The tabulated ML-estimated lattice constant a of ZrSi$_2$Ag$_2$ (I4/mmm) is 4.482 Å.
% Ba$_4$AgAl$_2$B$_8$I$_3$O$_{18}$ (P4$_2$nm): ML-estimated lattice constant a = 9.98 Å